- Ba2PdB7 (P4mm), (111) surface: ML-r2SCAN meta-GGA surface formation energy 0.9 J/m2
- orthorhombic K2AgTaS4 (Fddd): ML-HSEsol estimated band gap 3.4 eV
- Ti5Ge6W (P-62m), Ge migration by the vacancy mechanism, path: the easiest: ML-r2SCAN on a learned potential's paths Em 0.5 eV
- cubic Ba3Ga4O9 (F-43m): ML-GW (G₀W₀@r2SCAN) estimated band gap 5.2 eV